Estimated by a model fitted to DFT

[ML-r²SCAN+rVV10] P63/mmc NiSb(10-11) on C2/m Ni3Sn4(001): interface separation energy = 2.9 J m-2
[ML-r²SCAN+rVV10] Fm-3m CaF2(111) on P-3m1 SrMg2As2(0001): interface separation energy = 0.5 J m-2
[ML-r²SCAN+rVV10] BaMoO3 (100) grown on TiTc (100): interface separation energy = 3.2 J m-2
[ML-r²SCAN+rVV10] Ce (111)–rock salt-type LiF (110) interface (remark: this method failed a lab check: a work of adhesion's change between two substrates): work of interfacial separation per unit area = 0.8 J m-2